* RbMgHgF₅ [Immm]: ML-r²SCAN + spin-orbit coupling valence-band spin-splitting energy 0.00 meV
* Sr2MgPt4Al3 [P-4m2]: ML-r²SCAN interband part of Im ε(ω) at a photon energy of 3 eV 6.88